Predictions of a model fitted to DFT for real and hypothetical materials (not simulated directly):

According to ML-r2SCANh, Ag2 Ge1 Mg1 S4 (space group #82) has a static k value of 7.7.
At the ML-r2SCAN and r2SCAN+rVV10 level, Ag2 Al8 H16 N8 Zn1 (space group #12) shows a static k value of 6.7.
According to ML-r2SCAN and HSE06, F1 O2 Y1 Zn1 (space group #160) has a static k value of 11.1.
According to ML-r2SCAN meta-GGA, Rb3Lu(PO4)2 (rubidium lutetium double phosphate) (space group #164) has a static k value of 9.8.
According to ML-r2SCAN and r2SCAN+rVV10, Ba5 O1 Se4 (space group #139) has a static k value of 19.2.
At the ML-r2SCAN meta-GGA level, As2 F2 Ge1 O8 Ti1 (space group #2) shows a static k value of 11.6.
At the ML-r2SCAN and r2SCAN+rVV10 level, FeO(OH) (space group Cmc21) shows a static k value of 13.0.
At the ML-r2SCAN meta-GGA level, RbHTeO4 (space group P-1) shows a static k value of 6.46.
According to ML-r2SCAN and HSE06, Nb2 Ni1 O9 Pb3 (space group #12) has a static k value of 98.
At the ML-r2SCAN meta-GGA level, As4 B3 Bi1 O4 Sr16 (space group #107) shows a static k value of 22.4.
According to ML-r2SCAN meta-GGA, Bi1 Li7 Se2 (space group #194) has a static k value of 12.0.
According to ML-r2SCAN meta-GGA, In2 O9 Sc4 (space group #60) has a static k value of 16.4.